Surrogate-model predictions for known or invented materials (not first-principles results)

ML-r2SCAN+rVV10 predicts that amorphous W54Na19Mg16Ge11 oxynitride with 12% N (remark: a learned potential made the glass) has a density ρ of 5.46 g cm⁻³.
ML-r2SCAN+rVV10 gives amorphous In57Ti43 oxide (remark: a learned potential made the glass) a density ρ of 5.70 g cm⁻³.
ML-r2SCAN+rVV10 predicts that glassy 65.9SnO2–25.9ZnO–8.1In2O3 (mol%) (remark: a learned potential made the glass) has a density ρ of 6.49 g cm⁻³.
ML-r2SCAN+rVV10 gives glassy 80.9ZrO2–12.4Ta2O5–6.7TiO2 (mol%) (remark: a learned potential made the glass) a density ρ of 6.09 g cm⁻³.
ML-r2SCAN meta-GGA gives melt-quenched amorphous Zr71Ti27B2 (remark: a learned potential made the glass) a density ρ of 6.06 g cm⁻³.
ML-r2SCAN meta-GGA predicts that amorphous Ba47Ni33Cr9Ti11 (remark: a learned potential made the glass) has a density ρ of 4.84 g cm⁻³.
ML-r2SCAN+rVV10 predicts that glassy Ge33Si13Se54 (remark: a learned potential made the glass) has a density ρ of 4.26 g cm⁻³.
ML-r2SCAN+rVV10 predicts that glassy Sn21W18Se40Ta21 (remark: a learned potential made the glass) has a density ρ of 9.13 g cm⁻³.
ML-r2SCAN+rVV10 gives amorphous Si38B35Ta27 oxide (remark: a learned potential made the glass) a density ρ of 3.75 g cm⁻³.
ML-r2SCAN+rVV10 gives glassy 55Ta2O5–32.6BaO–12.4GeO2 (mol%) (remark: a learned potential made the glass) a density ρ of 6.99 g cm⁻³.
ML-r2SCAN+rVV10 gives glassy 26.8Al2O3–42.5SiO2–19.7B2O3–11Bi2O3 (mol%) (remark: a learned potential made the glass) a density ρ of 3.48 g cm⁻³.
ML-r2SCAN+rVV10 gives amorphous B61Si27La12 oxide (remark: a learned potential made the glass) a density ρ of 2.73 g cm⁻³.
ML-r2SCAN+rVV10 gives glassy 40.5BaO–18.4In2O3–32.9SnO2–8.2Ga2O3 (mol%) (remark: a learned potential made the glass) a density ρ of 5.97 g cm⁻³.
ML-r2SCAN+rVV10 predicts that glassy 34.9Al2O3–23.8Ga2O3–28.6GeO2–12.7SnO2 (mol%) (remark: a learned potential made the glass) has a density ρ of 4.41 g cm⁻³.
ML-r2SCAN+rVV10 gives glassy 39.7La2O3–34.7PbO–17.4B2O3–8.3Bi2O3 (mol%) (remark: a learned potential made the glass) a density ρ of 6.55 g cm⁻³.
ML-r2SCAN+rVV10 predicts that glassy 62.7SnO2–30.7In2O3–6.5SiO2 (mol%) (remark: a learned potential made the glass) has a density ρ of 6.54 g cm⁻³.
ML-r2SCAN+rVV10 gives glassy As16Ge24Se46S14 (remark: a learned potential made the glass) a density ρ of 4.02 g cm⁻³.
ML-r2SCAN+rVV10 gives amorphous Al70B24Ge6 oxynitride with 5% N (remark: a learned potential made the glass) a density ρ of 3.05 g cm⁻³.
ML-r2SCAN+rVV10 predicts that glassy 58SiO2–42ZrO2 (mol%) (remark: a learned potential made the glass) has a density ρ of 3.47 g cm⁻³.
ML-r2SCAN meta-GGA predicts that amorphous Si61Mg39 (remark: a learned potential made the glass) has a density ρ of 2.56 g cm⁻³.
ML-r2SCAN+rVV10 gives amorphous W52Zr28Si20 oxide (remark: a learned potential made the glass) a density ρ of 4.86 g cm⁻³.
ML-r2SCAN+rVV10 predicts that amorphous Si50Li33Al17 oxide (remark: a learned potential made the glass) has a density ρ of 2.39 g cm⁻³.
ML-r2SCAN+rVV10 gives amorphous Bi25Ga9Se66 (remark: a learned potential made the glass) a density ρ of 5.68 g cm⁻³.
ML-r2SCAN+rVV10 gives glassy 82.5HfO2–13Sc2O3–4.5SiO2 (mol%) (remark: a learned potential made the glass) a density ρ of 8.12 g cm⁻³.
ML-r2SCAN meta-GGA gives melt-quenched amorphous Ti61Ni22Hf17 (remark: a learned potential made the glass) a density ρ of 7.34 g cm⁻³.
ML-r2SCAN+rVV10 gives glassy 65.3Y2O3–34.7GeO2 (mol%) (remark: a learned potential made the glass) a density ρ of 5.07 g cm⁻³.
ML-r2SCAN meta-GGA predicts that melt-quenched amorphous Mo77B13Ni10 (remark: a learned potential made the glass) has a density ρ of 9.49 g cm⁻³.
ML-r2SCAN+rVV10 predicts that glassy Sb14S42Te20Se24 (remark: a learned potential made the glass) has a density ρ of 4.20 g cm⁻³.
ML-r2SCAN meta-GGA predicts that melt-quenched amorphous Zr60Co17Ta15Cr8 (remark: a learned potential made the glass) has a density ρ of 8.22 g cm⁻³.
ML-r2SCAN+rVV10 gives amorphous Zn79In13Ga8 oxide (remark: a learned potential made the glass) a density ρ of 5.73 g cm⁻³.
ML-r2SCAN+rVV10 predicts that amorphous Ge42Te34Se24 (remark: a learned potential made the glass) has a density ρ of 5.08 g cm⁻³.
ML-r2SCAN+rVV10 predicts that amorphous B54Sb46 oxynitride with 46% N (remark: a learned potential made the glass) has a density ρ of 4.19 g cm⁻³.